Estimates, from a fitted model

compound | ML-estimated band gap [eV]
Si0.592Ge0.148N0.21O2 = 5.08
Mo2AgZrCsSe7 = 0.87
Br3Rh = 1.50
Be0.04Tl2Hg2.96S4 = 2.04
ZnO0.4S0.6 = 2.97
Mg0.84Mn0.16SiN2 = 4.31
BaW0.84Mo0.16O4 = 4.36
SnS1.93Se0.07 = 2.11